Neither calculated nor measured, every value below is a machine-learned model's estimate of what the named method would find. Some random noise has been added.

For a film of Cr (110) on VN (110) with 1.4 atoms/nm² of sulfur at the interface (remark: this method has passed no lab check, and failed one on pairs that react), ML-estimated r2SCAN+rVV10 gives the relaxed separation energy per unit area as about 3.2 J/m^2.
Note on the F<sub>S</sub>-Ag<sub>W</sub> complex in 2H-WS<sub>2</sub> (P6<sub>3</sub>/mmc): binding energy (positive if they attract) (between neutral defects) with ML-estimated HSE is 2.0 eV.
Estimated pairing energy for neutral pair from neutral constituents (isolated defects minus complex) for a bismuth–selenium defect pair (Bi_In–Se_P) in ZB indium phosphide (ML-estimated HSE): 0.52 eV.
At the ML-estimated HSE level, the trapping energy (energy released when the neutral cluster binds one more neutral interstitial) for a vacancy with two Se on neighbouring lattice sites in α-germanium after capturing gold at an interstitial site is 3.17 eV.
For reference, the ML-estimated r²SCAN dopant segregation energy (best interface site relative to the semiconductor interior, negative if the interface is preferred) for the Hf_i defect placed at the Ga0.9Al0.1O1.5-on-Si (001) interface (remark: an idealized interface; a learned potential made the glass) is -2.9 eV.
The binding energy (positive if they attract) (between neutral defects) that ML-estimated HSE assigns to Sn on Hf's site next to interstitial Ta in monoclinic HfO2 (P21/c) is 1.9 eV.
Going by ML-estimated r²SCAN, the relaxed adhesion energy (work per area to split the interface, minimized over which surface keeps the impurity) for the interface between Ag (111) and Ta3N5 (011) containing an amount of hydrogen equivalent to 1/2 ML (remark: not checked against measurements) should be 0.4 J/m^2.
